Rough figures, taken from calculations and perturbed at random

At the approximate r2SCAN level, Al migration by the vacancy mechanism in ZnO in P63mc (wurtzite, on Zn's site, paired with a vacancy of Zn, charge -1) shows a migration barrier (within the (0 0 1) plane) of 2.01 eV. According to approximate r2SCAN, the In interstitial with charge +3 in β-Ga2O3 (remark: In r2SCAN a form with the displaced host atom further from the guest, or the host further rearranged, lies up to 0.2 eV below the lowest compact form) has a migration barrier (along [0 1 0]) of 1.51 eV. According to approximate r2SCAN, Cu-site Cr with an adjacent Cu vacancy in Cu (fcc) has a long-range migration barrier (in all three dimensions) of 0.51 eV. According to approximate HSE06, C_O with a neighbouring V_O in the -2 charge state in hafnon, HfSiO4 (remark: At the highest saddle the closed shell isn't the lowest electronic state) has an activation energy for migration (along [0 1 0]) of 4.49 eV.